Within ML-r2SCAN with HSE06's shift, amorphous Nb45Se34Te21 (remark: a learned potential made the glass; this method failed a lab check) is found to have a predicted Tauc gap of 1.8 eV.

Within ML-r2SCAN, a neutral vacant Mn site (VMn) in Mo2MnLi5 in Amm2 (manganese-rich environment) is found to have a formation energy of 1.0 eV.

amorphous Si0.47Ti0.43B0.1O1.54N0.27 was studied in ML-r2SCAN with HSE06's shift (remark: a learned potential made the glass; this method failed a lab check), where its predicted Tauc gap equals 3.9 eV.

1L MoSe2 on a Zn (10-10) electrode was studied in ML-r2SCAN+rVV10, where its unrelaxed work of separation equals 0.4 J/m².

amorphous SiO2/HfO2 with an oxide layer of 75% Ce and 25% Li was studied in ML-r2SCAN (remark: a learned potential made the glass; this method failed a lab check; the HfO2 is largely crystalline), where its threshold shift equals -0.61 V.

Cu at an interstitial site (Cu_i) in CdCo2GeSe4 in I-42m was studied in ML-r2SCAN with HSE06 band edges (remark: further charges may be stable), where its transition level above valence band (+1/0) equals 1.3 eV.

Within ML-r2SCAN, Bi4Mn6Lu3CaCO22 in Pmmm is found to have a bulk modulus of 148 GPa.

Within ML-r2SCAN, Zn4PdIn3 in P4/mmm is found to have a bulk modulus of 72 GPa.